Estimates, from a fitted model

# ML-estimated Debye temperature [K]
FeGaHf (space group P6<sub>3</sub>/mmc) | 344
Er<sub>2</sub>Ge<sub>3</sub>Ir | 277
C<sub>3</sub>LaRe | 363
Bi<sub>1.9</sub>K<sub>0.1</sub>Te<sub>3</sub> | 159
Ir<sub>0.9</sub>Sb<sub>0.168</sub>As<sub>0.672</sub>Se | 328
Cl<sub>3</sub>FeH<sub>4</sub>N | 286
FGa8Gd2 | 290
CdCuS<sub>2</sub> (space group P-3m1) | 240
GeKS4Tm | 230
NNaOZr | 550
CoEuSi<sub>3</sub> | 392
Cu0.03Ta0.9Nb0.1S2 | 252
TiF2Ru | 343
Sr<sub>2</sub>CuTe<sub>0.87</sub>W<sub>0.13</sub>O<sub>6</sub> | 393
Bi<sub>4</sub>Cu<sub>3</sub>EuO<sub>8</sub>Se<sub>2</sub> | 231
SrRbAsSe3 | 167
Nb<sub>8.28</sub>Ni<sub>4.72</sub> | 371
CaPdSi3 | 383
DyOs<sub>4</sub>Sb<sub>12</sub> | 264
BaCdSn | 197
Cd<sub>0.01</sub>Hg<sub>0.99</sub>I<sub>2</sub> | 91.6
CaSi<sub>0.9</sub>Cu<sub>0.1</sub>As | 340
B<sub>2</sub>CaGe<sub>2</sub>O<sub>8</sub> | 563
CCo<sub>6</sub>V<sub>6</sub> | 467
Ge<sub>3</sub>Mo<sub>4</sub>Re | 397
KNi<sub>2</sub>O<sub>2</sub> | 321
BPd<sub>7</sub> | 272
TaCo3B2 | 587
Cu<sub>2.97</sub>Ag<sub>0.03</sub>SbSe<sub>4</sub> | 237
Ba<sub>2</sub>Cu<sub>3</sub>H<sub>14</sub>Mg<sub>2</sub> | 385
Ge<sub>2</sub>HfNbTi<sub>3</sub> | 356
GaLuSi | 323